Crystal & Space group & Method & Vibrational Helmholtz energy A_vib at 298 K [meV/atom] \\
\hline
BaNaZnHgSb3 & P4/nmm & ML-r²SCAN+rVV10 & -68 \\
Cu4HgGe2S7 & C2 & ML-r2SCAN meta-GGA & -16 \\
Mg2Y2Se5 & P-3m1 & ML-r²SCAN+rVV10 & -29 \\
CuBNH5 & Pbca & ML-r²SCAN+rVV10 & 188 \\
Nb5Bi15Te14S21 & P-3m1 & ML-r2SCAN meta-GGA & -43 \\
cobalt(II) antimonate (CoSb2O6) & P-31m & ML-r²SCAN+U & 50 \\
Na2Hf2Sb2O & I4/mmm & ML-r2SCAN meta-GGA & -28 \\
ScIr3 & Pm-3m & ML-r2SCAN meta-GGA & -30 \\